Estimates, from a fitted model

yeah TiCuO3 (R-3c, rhombohedral) has an ML-estimated modulus of rigidity of 72 GPa
In the case of Ru3N, the room-temperature ML-estimated rigidity modulus is 107 gigapascals.
What's the ML-estimated modulus of rigidity of CoCrPr? It's 16.6 gigapascals.
Importantly, the ML-estimated shear modulus of ScCo2Ge is 80 GPa.